La5Mg6Ga3HgO19 (P21/c)
functional: ML-PBEsol+U
static ε_r: 23.2

Bi2P4O13 (C2/c)
functional: ML-r2SCAN
static ε_r: 13.4

AgIn3P2Te2 (P-4m2)
functional: ML-r²SCANh
static ε_r: 12.0

Ba12Ti2CdPd3O23 (P43212)
functional: ML-r2SCAN
static ε_r: 22.4

Ba2Sr(BO3)2 (C2/c)
functional: ML-r2SCAN
static ε_r: 11.4

Rb7Ba2P14H7O45 (P21/c)
functional: ML-PBE0
static ε_r: 6.29

S2N3Cl3O11 (Cmmm)
functional: ML-r²SCAN and r²SCAN+rVV10
static ε_r: 5.74

Sn3O2(SeO3) (Cmc21)
functional: ML-r²SCAN and r²SCAN+rVV10
static ε_r: 12.6

K2Cd(NH2)4 (P-1)
functional: ML-r2SCAN
static ε_r: 6.36

K2GeTe3S (P31m)
functional: ML-r2SCAN
static ε_r: 12.6

MgSiAs2 (I-42d)
functional: ML-r2SCAN
static ε_r: 10.9

ErHP4O12 (P21/c)
functional: ML-r2SCAN
static ε_r: 5.95

LiAl2Ti2NbO10 (Amm2)
functional: ML-r2SCAN
static ε_r: 18.1

Mg6Cd2Ge3PtS16 (I41md)
functional: ML-r²SCAN and r²SCAN+rVV10
static ε_r: 8.1

SrSn2O4 (Imma)
functional: ML-r2SCAN
static ε_r: 14.7

Li4Ni3Ge2N6 (C2/m)
functional: ML-r²SCANh
static ε_r: 12.3

C20H22N2O (P1)
functional: ML-r2SCAN
static ε_r: 3.71

SrCa2TiTaN5 (Cc)
functional: ML-HSE06
static ε_r: 15.1

LaPaN2Se (I4mm)
functional: ML-r2SCAN
static ε_r: 35.2

BeBr2 (I-43m)
functional: ML-PBE0
static ε_r: 4.01

La2P2S (C2/c)
functional: ML-r2SCAN
static ε_r: 20.2

Cu2GaSbS4 (Pmn21)
functional: ML-r²SCAN+D4
static ε_r: 15.6

Zr2N2O (P63/mmc)
functional: ML-r2SCAN
static ε_r: 30.3

BaS2O6 (Cmcm)
functional: ML-r2SCAN
static ε_r: 7.6